These calculated values have been blurred a little, so none is exact

monoclinic HfO2, 1NN complex of substitutional Mg on the Hf site with substitutional La on the Hf site; approximate HSE06 (remark: the host may rearrange around La_Hf–Mg_Hf(-1)); transition level above valence band (-1/-3) 2.04 eV